{"formula": "intermetallic Fe3Mg7", "sg": "No. 123", "xc": "ML-r²SCAN", "volume per atom [Å³ per atom]": 18}